# Surrogate-model predictions for known or invented materials

Task: estimate the ML-r2SCAN meta-GGA result for Zr2Zn2In3Ga8Ni3 (space group #99).
Answer: longitudinal wave velocity 4.73 km s⁻¹